These calculated values have been blurred a little, so none is exact

Task: estimate the approximate HSE06 result for a nearest-neighbor pair of Mo on the In site and Al at an In site in c-In2O3.
Answer: location of ε(+3/+2) above the valence band edge 1.55 eV

Task: estimate the approximate HSE06 result for Ga on Al's site in θ-Al2O3 (remark: at or just beyond a band edge in HSE06).
Answer: transition level above valence band (0/-1) 6.73 eV